Rough figures, taken from calculations and perturbed at random.

Q: What is the approximate HSE06 + spin-orbit coupling valence band offset Ev(first layer) − Ev(second layer) for the junction between HgxCd1−xS (x = 0.0625) and InP on InP(110)? A: -1.1 eV.
Here the valence band offset Ev(first layer) − Ev(second layer) for the junction between AlAs1−xSbx (x = 0.6875) and Al0.0625Ga0.9375As0.3125Sb0.6875 on GaSb(001) is given by approximate HSE06 + spin-orbit coupling as -0.4 eV.
The valence band offset Ev(first layer) − Ev(second layer) for the junction between AlxGa1−xAs (x = 0.375) and In0.125Al0.125Ga0.75As0.8125P0.1875 on GaAs(001), according to approximate HSE06 + spin-orbit coupling, is about -0.26 eV.
The valence band offset Ev(first layer) − Ev(second layer) that approximate HSE06 + spin-orbit coupling assigns to the junction between In0.8125Ga0.1875As0.9375P0.0625 and InAs on GaSb(001) is 0.0 eV.
For Al0.25Ga0.75As0.25P0.75/GaAs0.25P0.75 on GaAs(110), the approximate HSE06 + spin-orbit coupling valence band offset Ev(first layer) − Ev(second layer) is about 0.14 eV.
Result for the junction between In0.6875Ga0.3125As0.5625P0.4375 and InxAl1−xAs (x = 0.375) on InP(001), approximate HSE06 + spin-orbit coupling level, valence band offset Ev(first layer) − Ev(second layer): 0.28 eV.
The approximate HSE06 + spin-orbit coupling functional places the valence band offset Ev(first layer) − Ev(second layer) for the junction between ZnSe and Zn0.4375Mg0.5625S0.9375Te0.0625 on ZnSe(001) at about 0.48 eV.
